Estimates for ideal, clean interfaces

ML-predicted r²SCAN+rVV10 gives Cu3Sn (100) (Pmmn)/CaSO4 (100) (Cmcm) (remark: this method failed a lab check: work of separation) a work of separation of 0.29 J/m².
ML-predicted r²SCAN+rVV10 gives PtGe (001) (Pnma)/Si3Ge (112) (P-4m2) [diamond structure (110)] (remark: this method failed a lab check: work of separation) a work of separation of 2.76 J/m².
ML-predicted r²SCAN+rVV10 predicts that Ti5Se4 (100) (I4/m)/Sr3GeO (010) (Pnma) (remark: this method failed a lab check: work of separation) has a work of separation of 1.02 J/m².
ML-predicted r²SCAN+rVV10 gives P63/mmc C(0001) on P3121 GeO2(10-10) (remark: this method failed a lab check: work of separation) a work of separation of 0.3 J/m².
ML-predicted r²SCAN+rVV10 predicts that Mo3Ge (110) (Pm-3n)/Bi2Ru2O7 (110) (Fd-3m) has a work of separation of 3.9 J/m².
ML-predicted r²SCAN+rVV10 predicts that BaCO3 (001) (Pnma)/CuGaS2 (103) (I-42d) has a work of separation of 0.36 J/m².
ML-predicted r²SCAN+rVV10 predicts that the Ce (001)/Al-terminated Ta2AlC (0001) interface (remark: this method has passed no lab check, and failed one on pairs that react) has a work of separation of 2.73 J/m².
ML-predicted r²SCAN+rVV10 gives the Os (0001)/Li2SiO3 (100) interface (remark: this method failed a lab check: a work of adhesion's change between two substrates) a work of separation of 0.61 J/m².
ML-predicted r²SCAN+rVV10 predicts that PaIr3 (111) (Pm-3m)/PbF2 (111) (Fm-3m) (remark: this method failed a lab check: work of separation) has a work of separation of 1.52 J/m².
ML-predicted r²SCAN+rVV10 gives Pt3Si (10-1) (C2/m)/LaCuOS (102) (P4/nmm) (remark: this method failed a lab check: work of separation) a work of separation of 1.56 J/m².
ML-predicted r²SCAN+rVV10 gives FeAl6 (001) (Cmcm)/FeAs2 (010) (Pnnm) (remark: this method failed a lab check: work of separation) a work of separation of 2.05 J/m².
ML-predicted r²SCAN+rVV10 gives ScPO4 (110) (I4_1/amd)/LiCoO2 (0001) (R-3m) a work of separation of 0.94 J/m².
ML-predicted r²SCAN+rVV10 gives Gd2BiO2 (001) (I4/mmm)/CuMnAs (001) (P4/nmm) a work of separation of 2.8 J/m².
ML-predicted r²SCAN+rVV10 gives ScAl3 (110) (Pm-3m)/Li (100) (Im-3m) a work of separation of 1.65 J/m².
ML-predicted r²SCAN+rVV10 gives NaF (100) (Fm-3m)/Ca4Sb2O (001) (I4/mmm) a work of separation of 0.56 J/m².
ML-predicted r²SCAN+rVV10 gives the Sn (100)/CdF2 (111) interface (remark: this method failed a lab check: a work of adhesion's change between two substrates) a work of separation of 0.52 J/m².
ML-predicted r²SCAN+rVV10 predicts that C2/m CoGe(110) on P21/m Pt6Si5(001) has a work of separation of 3.54 J/m².
ML-predicted r²SCAN+rVV10 predicts that P63/mmc CrSb(0001) on I4/mmm In(101) has a work of separation of 1.58 J/m².
ML-predicted r²SCAN+rVV10 gives P-31c Ti6O(10-10) on P63/mmc Ti2AlC(0001) a work of separation of 3.75 J/m².
ML-predicted r²SCAN+rVV10 gives the Ta (110)/ZnAl2O4 (001) interface (remark: this method failed a lab check: a work of adhesion's change between two substrates) a work of separation of 1.74 J/m².
ML-predicted r²SCAN+rVV10 gives ScAs (100) (Fm-3m)/Na3Sb (0001) (P6_3/mmc) (remark: this method failed a lab check: work of separation) a work of separation of 0.43 J/m².
ML-predicted r²SCAN+rVV10 gives Pm-3m MgPd(110) on Fm-3m ZrN(100) a work of separation of 1.83 J/m².
ML-predicted r²SCAN+rVV10 gives Fm-3m NbC(100) on R-3 BaSnF6(01-12) (remark: this method failed a lab check: work of separation) a work of separation of 0.74 J/m².
ML-predicted r²SCAN+rVV10 predicts that P-4m2 Si3Ge(210) [diamond structure (310)] on R-3m CsICl2(12-32) has a work of separation of 0.78 J/m².